formula & symmetry & method & remark & result \\
\hline
crystalline Ru3Zr on amorphous HfO2 & - & ML-DFT-r2SCAN & a learned potential made the glass & ideal work of separation with unrelaxed surfaces 3.27 J m-2 \\
Na2TiMoO6 & P-31c & ML-DFT-HSE06 & - & predicted bandgap energy 4.05 eV \\
K5Rb3Ti3Te2Pb3O17 & P2/c & ML-DFT-r2SCAN & - & r2SCAN high-frequency relative permittivity 3.62 \\
amorphous Ge49Sb29Se22 & - & ML-DFT-r2SCAN & a learned potential made the glass & static dielectric constant 28.3 \\